Estimates, from a fitted model

Columns: ML-estimated thermal conductivity [W m⁻¹ K⁻¹]; ML-estimated heat of formation [eV/at.]; ML-estimated Debye temperature [K]; ML-estimated modulus of compression [GPa]
NaYSe$_{2}$ 3.12, -1.9, 267, 41
rhombohedral YAlS$_{3}$ (R$\bar{3}$) 1.89, -1.9, 334, 60
NdAlSb$_{2}$ 13.9, -0.79, 248, 66
LiY$_{0.52}$Lu$_{0.48}$F$_{4}$ 4.18, -4.0, 390, 80
LiY4SbTe4S4 0.76, -1.6, 224, 49
La$_{6}$AlCoNi$_{3}$O$_{15}$ 2.40, -2.9, 410, 150
C2/c Dy2Re4O11 4.37, -2.4, 403, 180
Cs10Ge4O13 0.98, -2.0, 191, 36